Crystal  Space group  System  Functional  Remark  Result
VC(001) covered by Ir(111)  -  -  ML-r2SCAN+rVV10  this method failed a lab check  work of separation 3.33 J/m²
amorphous Ga68Al32 oxide  -  -  ML-r2SCAN  a learned potential made the glass  static dielectric constant 10.4
a-Co–Zr–P (71 at.% Co, 4 at.% Zr and 25 at.% P)  -  -  ML-r2SCAN  a learned potential made the glass  density 7.84 g/cm³
Nb4N5/AlN(10-10) stack  -  -  ML-r2SCAN with HSE06 band edges  this method failed a lab check  electron barrier 2.66 eV
rhombohedral ordered CdTe0.75S0.25 (11-20) surface  No. 160  -  ML-RPBE  -  adsorption energy of H by RPBE 1.12 eV
hexagonal Mo2N  No. 187  -  ML-r2SCAN  -  estimated band gap 0.00 eV
monoclinic Bi7Cu8PS24Sr7  No. 11  interstitial F atom (F_i), at the chemical potential limit most favorable to the defect  ML-r2SCAN with HSE06 band edges  further charges may be stable  formation energy with Fermi level in mid gap 0.94 eV
trigonal Ca2Se5Tl2 (0001) surface  No. 164  -  ML-r2SCAN+rVV10  -  ionization energy 5.94 eV